Estimates, from a fitted model

Columns: ML-estimated refractive index n; ML-estimated modulus of rigidity [GPa]; ML-estimated coefficient of thermal conductivity [W/(m K)]; ML-estimated band gap [eV]; ML-estimated formation enthalpy [eV/atom]
Al2SiO4.09F1.9H0.1: 1.60, 112, 10, 9.04, -3.51
Ag2Zn2S3: 2.51, 20.6, 0.69, 2.09, -0.56
Zn0.819Ca0.091Mg0.04Mn0.03Fe0.04Al1.99O4: 1.78, 102, 7.1, 5.17, -3.09
Rb2Ga3SiO3F9: 1.47, 30.3, 1.6, 6.82, -2.98
RbBr0.95Cl0.05O3: 1.67, 11.6, 1.0, 5.30, -0.76
NiWO3.68P0.32: 2.21, 66, 3.9, 2.25, -1.87
KSe (dipotassium diselenide): 1.88, 8.7, 1.1, 1.70, -1.10
Mg0.05Cr0.95CuO2: 2.48, 59, 4.7, 3.14, -1.75